In0.25Ga0.75As0.3125Sb0.6875/In0.9375Al0.0625As0.5625Sb0.4375 interface grown on GaSb(110)
functional: ML-HSE06 + spin-orbit coupling
remark: this method failed a lab check
E_c(In0.9375Al0.0625As0.5625Sb0.4375) - E_c(In0.25Ga0.75As0.3125Sb0.6875): -0.11 eV

CdSe/In0.5Al0.5As0.375P0.625 interface grown on InP(110)
functional: ML-HSE06 + spin-orbit coupling
remark: this method failed a lab check
E_c(In0.5Al0.5As0.375P0.625) - E_c(CdSe): 0.73 eV

InSbP (P content 31.25%)/In0.1875Al0.8125As0.1875P0.8125 interface grown on In0.3125Ga0.6875As(110)
functional: ML-HSE06 + spin-orbit coupling
remark: this method failed a lab check
E_c(In0.1875Al0.8125As0.1875P0.8125) - E_c(InSb0.6875P0.3125): 0.45 eV

AlGaSb (Al content 56.25%)/InAs interface grown on InP(001)
functional: ML-HSE06 + spin-orbit coupling
remark: this method failed a lab check
E_c(InAs) - E_c(Al0.5625Ga0.4375Sb): -1.08 eV

In0.8125Al0.1875As0.8125P0.1875/InP interface grown on InP(110)
functional: ML-HSE06 + spin-orbit coupling
remark: this method failed a lab check
E_c(InP) - E_c(In0.8125Al0.1875As0.8125P0.1875): 0.07 eV

In0.8125Ga0.1875As0.9375Sb0.0625/InAlAs (In content 50%) interface grown on InP(001)
functional: ML-HSE06 + spin-orbit coupling
remark: this method failed a lab check
E_c(In0.5Al0.5As) - E_c(In0.8125Ga0.1875As0.9375Sb0.0625): 0.66 eV

Hg0.5Zn0.1875Mg0.3125Se/In0.1875Al0.6875Ga0.125As on GaSb(110)
functional: ML-HSE06 + spin-orbit coupling
remark: this method failed a lab check
E_c(In0.1875Al0.6875Ga0.125As) - E_c(Hg0.5Zn0.1875Mg0.3125Se): 0.63 eV

In0.0625Al0.875Ga0.0625N/In0.125Al0.375Ga0.5N on GaN(0001)
functional: ML-HSE06 + spin-orbit coupling
remark: this method failed a lab check
E_c(In0.125Al0.375Ga0.5N) - E_c(In0.0625Al0.875Ga0.0625N): -0.86 eV

InGaAs (In content 37.5%)/GaAsSb (Sb content 68.75%) interface grown on InP(110)
functional: ML-HSE06 + spin-orbit coupling
remark: this method failed a lab check
E_c(GaAs0.3125Sb0.6875) - E_c(In0.375Ga0.625As): 0.64 eV

In0.1875Al0.125Ga0.6875As/AlGaAs (Al content 12.5%) interface grown on GaAs(001)
functional: ML-HSE06 + spin-orbit coupling
remark: this method failed a lab check
E_c(Al0.125Ga0.875As) - E_c(In0.1875Al0.125Ga0.6875As): 0.14 eV

AlAsSb (Sb content 43.75%)/InAlP (In content 81.25%) interface grown on InP(001)
functional: ML-HSE06 + spin-orbit coupling
remark: this method failed a lab check
E_c(In0.8125Al0.1875P) - E_c(AlAs0.5625Sb0.4375): -0.32 eV

In0.5Al0.1875Ga0.3125As/AlAs0.125Sb0.875 on In0.75Al0.25As(001)
functional: ML-HSE06 + spin-orbit coupling
remark: this method failed a lab check
E_c(AlAs0.125Sb0.875) - E_c(In0.5Al0.1875Ga0.3125As): 0.91 eV

AlSb/AlAsP (P content 50%) interface grown on InP(001)
functional: ML-HSE06 + spin-orbit coupling
remark: this method failed a lab check
E_c(AlAs0.5P0.5) - E_c(AlSb): -0.46 eV

In0.75Al0.1875Ga0.0625As0.625Sb0.375/InAsP (P content 6.25%) interface grown on In0.8125Ga0.1875As(001)
functional: ML-HSE06 + spin-orbit coupling
remark: this method failed a lab check
E_c(InAs0.9375P0.0625) - E_c(In0.75Al0.1875Ga0.0625As0.625Sb0.375): -0.40 eV

InGaAs (In content 37.5%)/AlGaAs (Al content 12.5%) interface grown on GaAs(001)
functional: ML-HSE06 + spin-orbit coupling
remark: this method failed a lab check
E_c(Al0.125Ga0.875As) - E_c(In0.375Ga0.625As): 0.41 eV

InAlP (In content 56.25%)/GaAsSb (Sb content 12.5%) interface grown on AlAs0.375P0.625(001)
functional: ML-HSE06 + spin-orbit coupling
remark: this method failed a lab check
E_c(GaAs0.875Sb0.125) - E_c(In0.5625Al0.4375P): 0.03 eV

In0.125Al0.875As0.6875P0.3125/In0.4375Ga0.5625As0.9375P0.0625 interface grown on In0.1875Ga0.8125P(001)
functional: ML-HSE06 + spin-orbit coupling
remark: this method failed a lab check
E_c(In0.4375Ga0.5625As0.9375P0.0625) - E_c(In0.125Al0.875As0.6875P0.3125): -0.12 eV

Mg0.3125Zn0.6875O/In0.1875Al0.4375Ga0.375N on GaN(0001)
functional: ML-HSE06 + spin-orbit coupling
remark: this method failed a lab check
E_c(In0.1875Al0.4375Ga0.375N) - E_c(Mg0.3125Zn0.6875O): -0.12 eV

InGaAs (In content 50%)/In0.8125Al0.1875As0.9375Sb0.0625 interface grown on GaSb(001)
functional: ML-HSE06 + spin-orbit coupling
remark: this method failed a lab check
E_c(In0.8125Al0.1875As0.9375Sb0.0625) - E_c(In0.5Ga0.5As): 0.15 eV

GaAsP (P content 43.75%)/InGaP (In content 18.75%) interface grown on GaP(001)
functional: ML-HSE06 + spin-orbit coupling
remark: this method failed a lab check
E_c(In0.1875Ga0.8125P) - E_c(GaAs0.5625P0.4375): -0.05 eV

In0.25Al0.75N/Al0.9375Ga0.0625N on GaN(0001)
functional: ML-HSE06 + spin-orbit coupling
remark: this method failed a lab check
E_c(Al0.9375Ga0.0625N) - E_c(In0.25Al0.75N): 1.20 eV

In0.25Ga0.75As0.4375P0.5625/InP interface grown on GaAs(001)
functional: ML-HSE06 + spin-orbit coupling
remark: this method failed a lab check
E_c(InP) - E_c(In0.25Ga0.75As0.4375P0.5625): -0.23 eV

SiGe (Ge content 18.75%)/Si interface grown on Si0.25Ge0.75(001)
functional: ML-HSE06 + spin-orbit coupling
remark: this method failed a lab check
E_c(Si) - E_c(Si0.8125Ge0.1875): -0.14 eV

In0.1875Al0.0625Ga0.75As/InAsP (P content 6.25%) interface grown on GaAs0.8125Sb0.1875(001)
functional: ML-HSE06 + spin-orbit coupling
remark: this method failed a lab check
E_c(InAs0.9375P0.0625) - E_c(In0.1875Al0.0625Ga0.75As): -0.40 eV